Learned estimates of DFT results for materials that may not exist (not first-principles results):

compound; space group; case; functional; defect formation energy [eV]
Y₂Ti₂SiO₁₁; R3, no. 146; point defect Va_O⁰, O-rich; ML-r2SCAN meta-GGA; 0.27